# Learned estimates of DFT results for known or invented materials (not simulated directly)

With ML-r2SCAN+U, we obtain for monoclinic ZnScTiF$_6$ in C2/c a predicted least direct gap slope with log volume of 0.59 eV.